Estimates, from a fitted model

# ML-estimated band gap [electron volts]; ML-estimated formation enthalpy [eV/atom]
Ba2AlOsO6 [P2_1/c], 1.32 -2.64
In2Cd4S13Pb4, 1.82 -0.60
Ba4Nd4Zn3RhO15, 2.69 -2.85
KGeAsSe5, 1.81 -0.50
RbEuCl3, 3.05 -2.57
HAuO2, 2.11 -0.41
GaH9Ge3POCl3 [Cc], 4.46 -0.50
CsNaHg4Mo5O18, 2.92 -1.68